Estimates, from a fitted model

Table. ML-estimated bandgap [electron volts].
K3PdICl10: 1.81
La2.92Mg0.08Mn2Br2N2.92: 1.56
NaAlS2: 4.34
CdGa6S10: 3.29
YbV2BO8: 3.49
Rb0.9Cs0.1Cl: 8.17
Zn0.71Co0.29O: 2.99
LaOPSe2: 2.13
Cr2PdSe8: 0.70
KGaSnSe4: 2.13
Tl0.5Na1.5BiI5O15: 3.47
Eu2GeO4: 2.32
RbBiSnS4: 1.71
Ga0.95In0.05P: 2.25
SnH5CI2.76Br0.24As2: 1.60
Mg0.96Zn0.04O: 7.44
CsZr0.73W1.27O6: 3.63
Mn3CaH6O10: 1.99
Cu2ZnGeTe2.57Se1.43 (Pmn21, No. 31): 0.95
Cd0.08In0.92Se0.07As0.93: 0.56
C4H19K19Zn7N4O19: 3.76
Y1.5Dy1.5Sc5O12: 5.65
DyTeBr: 2.04
Ba3Sb2Te7: 0.67
KGaSnO4: 4.03
Pr4S2.92Se0.08O4: 2.51
K2NaAlP2: 1.94
GeNF: 4.24
NaAl3SiS7: 3.94
La0.08Yb0.92VO4: 3.70
NaMn3O4: 2.42
BaCu2GeTe0.6Se3.4: 1.62